Surrogate-model predictions for known or invented materials (not simulated directly).

crystal, space group, theory, result
IrAlO3, Pnma, ML-r2SCAN+U, volume 9.46 Å^3/atom
PdGaO4, I4_1md, ML-r2SCAN meta-GGA, magnetic moment 0.140 μ_B/atom
Cr2TeS, R3m, ML-r2SCAN meta-GGA, elastic stiffness C33 87 GPa
KTa2Si6GeMo3N16, Cm, ML-r2SCAN meta-GGA, crystallographic density Dx 5.34 g/cm^3